Estimates, from a fitted model

# ML-estimated melting temperature T_m [K]; ML-estimated volume per atom [Å^3]; ML-estimated bulk modulus K [GPa]; ML-estimated Debye temperature [K]; ML-estimated thermal conductivity [W/(m K)]
Ca₂CoTaO₆: 2374 11.2 178 535 3.05
Fm-3c S13Ho: 544 26 13.1 200 1.48
CeO6S2: 891 15.1 30.0 291 2.42
As7S12: 585 24 13.0 197 2.14
SrAl2Sn2GeSe8: 1055 27 29.7 203 0.496
Ce₅Mn₂ (#166): 788 28 27.8 152 1.23
Na₄InAgSe₂S₂: 1067 24 30.9 234 0.75
Na₆NiI₈: 738 34 15.2 146 0.70
Fe₂P₅NO₁₂: 1052 12.5 64 476 2.88
AgSn: 625 22 62 187 55
Cs₂Se: 919 44 13.8 114 0.78
Li₂MgGeS₄ (#31): 1182 21 43.8 351 4.03
Li₃Gd₃CCl₁₆: 713 24 27.4 218 1.00
VCo: 1771 12.2 199 415 37.2
W2SeCl16: 404 27 11.2 147 0.88
HNdO₂: 1533 12.2 94 362 3.06
EuO₄Ru: 1648 12.2 167 420 4.18
CsGeSbI₆: 613 43 12.8 106 0.320
Hf₂₆In₉Ru₈: 1851 20 131 238 9.1
CoHBr₂Cl: 490 22 15.5 165 1.45
CdScAlTe₄: 1187 32 27.9 172 1.02
Zn₂Au: 912 15.8 108 219 99
Tb₃Co₂Ni₂C₃O₁₃: 1528 10.9 128 438 2.68
MgAg2SiSe4: 1117 24 52 197 0.399
Li₂In₃: 734 21 39.8 219 38.0
K2CaSi5O12: 1426 14.3 58 502 1.88
Si₂Pt (#225): 1428 15.5 171 317 29.9
Ca4OF6: 1724 13.4 87 502 3.91
SrCdHfTe₄: 1275 33 31.6 161 0.57
VPtSn: 1491 18.5 137 264 5.0
K₉La₃SmI₂₁: 841 44 12.2 120 0.452
K₃CeBr₆ (#225): 930 38 15.0 150 0.76